Predictions of a model fitted to DFT for real and hypothetical materials:

| Compound | Space group | System | Method | Remark | Result |
|---|---|---|---|---|---|
| C8H10Br2 | C2/c | - | ML-r2SCAN+rVV10 | - | bulk modulus 11.4 GPa |
| BaMg2Ga2N4 | Cm | - | ML-HSE06 | - | optical permittivity ε_opt 5.42 |
| Zn3Ti2O7 | I-43m | - | ML-r2SCAN+rVV10 | - | enthalpy of formation -2.43 eV/atom |
| MgInO2 | Cmmm | (001)-oriented surface | ML-r2SCAN+U | - | valence band maximum below the vacuum level 4.87 eV |
| Sc7GeS5 | Cmcm | Sc_Ge–Ge_Sc double antisite, charge: 0 | ML-r2SCAN | - | site-exchange energy for two neighboring atoms 4.62 eV |
| body-centered cubic Sr | - | Mn at infinite dilution | ML-r2SCAN | - | enthalpy of solution from the pure element 0.94 eV |
| bilayer CrBr3 (group 12) | - | - | ML-r2SCAN+rVV10 | this method failed a lab check | work of separation 0.202 J m-2 |
| TbCuSi2 | Cmcm | (110)-oriented surface | an ML model of the study of adsorption in HSE06+D4 (starting from r2SCAN's structures) | - | hydrogen adsorption energy E_ads at the HSE06-D4 level -0.41 eV |
| C17H21N | P-1 | - | ML-r2SCAN+rVV10 | - | electron effective mass m* 5.8 m₀ |
| CsSr3O2 | P21/m | (101)-oriented surface | ML-r2SCAN | - | WF 2.16 eV |
| Na(110) deposited on B-terminated TaB2(0001) (aluminium diboride structure) | - | - | ML-r2SCAN+rVV10 | this method failed a lab check | work of separation 1.92 J m-2 |
| Cmcm Fe3Al2Si4(001) on Pm-3m ZrRu(110) | - | - | ML-r2SCAN+rVV10 | this method failed a lab check | work of separation 4.06 J m-2 |
| Al14ZnAsP11Se4 | P-1 | (101) surface | ML-RPBE | - | CO adsorption energy (RPBE) -0.45 eV |
| Ba(NO3)Cl | Pnma | - | ML-r2SCAN | - | direction-averaged coefficient of linear thermal expansion (CLTE) at 300 K 24.6 ppm/K |
| monolayer SnSe2 in contact with Td-WTe2 | - | - | ML-r2SCAN+rVV10 | - | unrelaxed W_sep 0.25 J m-2 |
| K3GdSe3O | R3m | - | ML-r2SCAN | - | static dielectric constant 9.1 |
| non-crystalline Ba0.74Zr0.18Si0.08O0.964N0.197 | - | - | ML-r2SCAN+rVV10 | a learned potential made the glass | elastic modulus (E) 47.7 GPa |
| CrO(PO4) | Ama2 | phosphorus on the chromium site (P_Cr) | ML-r2SCAN with HSE06 band edges | further charges may be stable | (+1/0) level relative to the valence band maximum 1.04 eV |
| GaAs0.625Sb0.375/GaAs0.4375Sb0.5625 on InP(001) | - | - | ML-HSE06 + spin-orbit coupling | this method failed a lab check | valence-band offset (first layer minus the second layer) -0.08 eV |
| Co6NiAs | Fm-3m | - | ML-r2SCAN | - | ωp 4.82 eV |
| Mg7In8NbF40 | P-1 | - | ML-r2SCAN0 | - | predicted bandgap energy 2.52 eV |
| Au2Se3O10 homobilayer | - | - | ML-r2SCAN+rVV10 | this method failed a lab check | work of separation 0.396 J m-2 |
| non-crystalline As49P10S41 (at.%) | - | - | ML-r2SCAN with HSE06's shift | a learned potential made the glass; this method failed a lab check | predicted optical band gap Eg from the Tauc plot 1.46 eV |
| CaNi2Ga2 | Fddd | - | ML-r2SCAN | - | bulk modulus 85 GPa |